{"compound": "Na3SiTe3", "space_group": "I212121", "method": "ML-r²SCAN", "optical dielectric constant calculated with r2SCAN": 5.27}
{"compound": "C2H8Co2O8Cl2", "space_group": "P21/c", "method": "ML-r²SCAN+rVV10", "remark": "without LO-TO splitting", "highest Γ-point phonon frequency [cm⁻¹]": 3754}
{"compound": "Rb2AgInBr6", "space_group": "P21/c", "method": "ML-r²SCAN+rVV10", "me* [m₀]": 0.33}
{"compound": "KTmZrSe4", "space_group": "Pnma", "system": "temperature: 300", "method": "ML-r²SCAN+rVV10", "isotropic average of the lattice thermal conductivity tensor at 300 K without isotopic disorder (phonon Boltzmann equation, r2SCAN meta-GGA) [W/m·K]": 1.41}
{"compound": "Cs2YUI4Cl4", "space_group": "Cm", "method": "ML-r²SCAN+U+rVV10", "hole effective mass mh* [m₀]": 23.1}
{"compound": "Zr4TiO5", "space_group": "P31m", "method": "ML-r²SCAN+U", "B0 [GPa]": 205}
{"compound": "Ba9Bi2Se6", "space_group": "Cmcm", "system": "neutral Se vacancy defect (Vac_{Se}), in the selenium-rich limit", "method": "ML-r²SCAN+rVV10", "E_f [eV]": 4.89}
{"compound": "Nd2ScInO6", "space_group": "P21/c", "method": "ML-r²SCAN", "remark": "without LO-TO splitting", "highest Γ-point phonon frequency [cm⁻¹]": 645}